Estimates, from a fitted model

Columns: ML-estimated stiffness coefficient C44 [GPa]; ML-estimated atomic volume [Å³]; ML-estimated highest optical mode frequency [cm⁻¹]
Fe0.1Co0.9 = 124 11.31 280
Hf0.24Sn2.76N4 (space group Fd-3m) = 129 12.81 780
Zn₂.₄₁₉₂Ru₀.₅₃Al₀.₉₀₈₈Be₀.₁₄₂ = 66 14.50 420
BeAg₃F₅ = 9.7 13.45 760
KY₂BiP₂O₁₀ = 41.5 13.88 1000
Li₃TmF₆ = 42.5 10.74 560
cubic Mn₂₃Ga₅₄P₂₃ (space group Fm-3m) = 52 16.38 340
Sr₀.₄Ca₀.₆NaF₃ = 26.6 14.35 450
CoAu₃ = 55 15.57 190
CdPt2 = 56 16.24 200
LiCoCl3 = 8.3 20.1 380
NaTiSb = 23.5 23.6 270
Fe₀.₉₁Zn₀.₀₉ = 105 12.18 310
KMg₀.₈Zn₀.₂F₃ = 43.4 12.89 510
P₀.₉₆As₀.₀₄O₁.₀₁ = 15.4 16.07 1100
Ti₀.₉Y₀.₁O₁.₉₄₃ = 67 10.95 850
S₃Sb₇ = 31.2 26.8 250
Sr₂Hf₀.₁₅Zr₀.₈₅O₄ = 67 15.07 700
Fe₀.₀₃Ni₀.₉₇ = 131 10.97 300
Zn₃Cr₂N₄ = 74 10.71 700
Ag0.3P0.7 = 38.7 19.03 490
Hf₀.₈₃Y₀.₁₇O₁.₉₀₉ = 73 11.89 790
AlAsS₄ = 18.2 24.1 480
EuTi₀.₉Bi₀.₁O₃ = 97 12.30 650
Mn₉NbSb₁₅P₂ = 35.5 21.2 300
SmNi2B2C = 65 11.14 1000
GaB₂Sb₃ = 68 20.9 580
P₁.₈₅Pt₂.₁₅ = 38.3 15.89 440
Pr₄Al₂FeIr₄O₁₈ = 63 12.16 760
Pb0.1P0.9 = 22.5 20.9 530
chromium dinitride = 255 7.92 930
Fe₀.₉₅Ni₀.₀₅ = 114 11.81 310